In place of calculations or measurements, all entries below give a machine-learned model's estimate of what the named method would yield. Some random noise has been added.

When the Pt interstitial placed at the amorphous Al2O3-on-Si3Ge(001) interface (remark: an idealized interface; a learned potential made the glass) is treated with ML-r2SCAN, the bulk-to-interface transfer energy (dopant energy at the best interface site minus that in the semiconductor) is -2.7 eV.
Method: ML-HSE06; property: sequential binding energy (energy with which the preformed neutral cluster holds one further neutral interstitial); structure: the GaV complex in Si (Fd-3m) after capturing interstitial C; value: 5.7 eV.
System: an interface holding an amount of S equivalent to 1/4 ML between Ir(111) and Sr-ended SrHfO3(010) (orthorhombic perovskite structure) (remark: this method failed a lab check: a work of adhesion's change between two substrates); functional: ML-r2SCAN+rVV10; work of separation (relaxed separated slabs minus the joined interface, per unit area, with the impurity on its preferred side): 0.9 J/m².
For the Pd(111)/ζ-Fe2N-type Mo2C(101) boundary decorated with 2.4 F atoms per square nanometre (remark: this method has passed no lab check, and failed one on pairs that react), the separation energy per unit area (after relaxation, impurity kept on the side that minimizes the energy) expected from ML-r2SCAN+rVV10 is 2.5 J/m².
The predicted film-substrate work of separation (including relaxation, with the impurity remaining on the surface where it is more stable) for Al3Sc(111) on Sn-ended 211 MAX-type Zr2SnC(0001) with Si at a coverage of 0.38 ML trapped beneath the film (remark: not checked against measurements), using ML-r2SCAN, is 1.1 J/m2.
When Fe on Ge(110) with one Cu atom in an interstitial position at the interface (remark: an idealized interface) is treated with ML-r2SCAN, the energy of segregation (dopant at the optimal interface site minus dopant in the semiconductor) is -1.5 eV.
For reference, the ML-r2SCAN segregation energy per dopant atom for the ScAs/Ge(111) interface with Zn occupying one Ge site (remark: an idealized interface) is about -0.5 eV.
